None of the values below was calculated or measured; each is a machine-learned estimate of what the named method would yield. Some random noise has been added.

If you need the separation energy per unit area (after relaxation, impurity kept on the side that minimizes the energy) for AlF3(10-10) (rhombohedral trifluoride structure) covered first with H at a dose of 3.3e14 cm^-2 and then with Cu3Au(111) (remark: not checked against measurements), ML-predicted r2SCAN gives 0.1 J/m².
Question: For a single W interstitial added to a single Mg4V defect in Si (Fd-3m), what is the interstitial detachment energy (cost of moving the added interstitial far from the cluster, all species neutral) in ML-predicted HSE06? Answer: 2.52 eV.
Estimated dopant segregation energy for C at an interstitial site at the junction of amorphous HfO2 and Si(001) (remark: an idealized interface; a learned potential made the glass) (ML-predicted r2SCAN): about -0.03 eV.
This section concerns P on the Cu sublattice immediately neighbouring the Cu_i defect in Cu2O (Pn-3m), whose defect-pair binding energy (all species neutral, positive for attraction) in ML-predicted HSE06 is 1.7 eV.
